# ML estimates for real and hypothetical materials (not simulated directly)

1. TaSi (space group P2$_{1}$3, No. 198): ML-r2SCAN predicted E$_{gap}$ 0.00 eV
2. RbSnGeSiP$_{3}$ (space group Pnma, No. 62): ML-r²SCAN+rVV10 predicted E$_{gap}$ 1.36 eV
3. Ca$_{5}$Ga$_{2}$Zn$_{3}$Sn (space group P$\bar{6}$m2, No. 187): ML-r2SCAN predicted E$_{gap}$ 0.00 eV
4. La$_{7}$InAl$_{7}$SbO$_{24}$ (space group P1, No. 1): ML-r²SCANh predicted E$_{gap}$ 3.98 eV
5. Cd$_{5}$P$_{2}$I$_{4}$ (space group P31m, No. 157): ML-r²SCAN+rVV10 predicted E$_{gap}$ 1.61 eV
6. TiTaMn2 (space group Fm-3m): ML-r2SCAN predicted E$_{gap}$ 0.00 eV
7. LaPd$_{2}$Si$_{10}$ (space group Cm, No. 8): ML-r2SCAN predicted E$_{gap}$ 0.00 eV
8. ZrCo$_{2}$Ru$_{2}$O$_{8}$ (space group R$\bar{3}$, No. 148): ML-r²SCAN+U predicted E$_{gap}$ 0.31 eV
9. MgHfZn$_{11}$ (space group C2/m, No. 12): ML-r2SCAN predicted E$_{gap}$ 0.00 eV
10. YbCoSb$_{2}$ (space group P4/nmm, No. 129): ML-r2SCAN predicted E$_{gap}$ 0.00 eV
11. La$_{2}$RhSn$_{6}$ (space group Amm2, No. 38): ML-r2SCAN predicted E$_{gap}$ 0.00 eV
12. Cs$_{6}$BaSr$_{2}$Ge$_{3}$Te$_{4}$S$_{8}$ (space group P4/nbm, No. 125): ML-r²SCAN+rVV10 predicted E$_{gap}$ 1.73 eV